Estimates, from a fitted model

# ML-estimated bulk modulus B [GPa]; ML-estimated thermal conductivity [W/mK]
Mn3B2 (manganese boride) 216 20.4
MgZn1.97Si0.03 (magnesium zinc silicide) 62 40.6
Sm2TlSe2 (samarium thallium selenide) 46.5 6.6
V-Al-Sn compound V2Al8.08Sn12.12 70 15.8
Cr2SiS4 47.2 2.11
AlCdNiO4 183 4.77
YFeS3 (yttrium iron sulfide) (Pnma) 76 1.84
Na3In3Sb4O16 127 4.99